Machine-learning estimates, not calculations

At the ML-predicted r²SCAN+rVV10 level, a titanium nitride (100)/YCo<sub>5</sub>(0001) stack shows a work of separation of 2.65 J m⁻². At the ML-predicted r²SCAN+rVV10 level, a nickel monoboride (110)/TiGa<sub>3</sub>(112) stack shows a work of separation of 3.15 J m⁻². At the ML-predicted r²SCAN+rVV10 level, a Zr<sub>3</sub>Te(100)/ditantalum boride (001) stack shows a work of separation of 3.54 J m⁻². According to ML-predicted r²SCAN+rVV10, a scandium monosulfide (100)/gallium(001) stack has a work of separation of 1.13 J m⁻². At the ML-predicted r²SCAN+rVV10 level, a tellurium(10-10)/LuNiSb(100) stack shows a work of separation of 1.5 J m⁻². According to ML-predicted r²SCAN+rVV10, P63/mcm Ti5Si3(10-10) on Fd-3m YNi2(100) has a work of separation of 3.75 J m⁻². According to ML-predicted r²SCAN+rVV10, a sodium(100)/titanium monoboride (001) stack has a work of separation of 1.35 J m⁻². At the ML-predicted r²SCAN+rVV10 level, Fm-3m ThSe(100) on P4/nmm LaCuOS(001) (remark: this method failed a lab check: work of separation) shows a work of separation of 1.29 J m⁻². According to ML-predicted r²SCAN+rVV10, an iron diarsenide (001)/boron subphosphide (01-12) stack has a work of separation of 3.34 J m⁻². According to ML-predicted r²SCAN+rVV10, an aluminum diboride (0001)/rubidium sulfide (110) stack (remark: this method failed a lab check: work of separation) has a work of separation of 0.93 J m⁻². At the ML-predicted r²SCAN+rVV10 level, R32 Ni3Se2(10-11) on Pm-3m RbGeI3(100) (remark: this method failed a lab check: work of separation) shows a work of separation of 0.38 J m⁻². At the ML-predicted r²SCAN+rVV10 level, a strontium tungstate (001)/rhombohedral lanthanum aluminate (01-12) stack shows a work of separation of 1.16 J m⁻².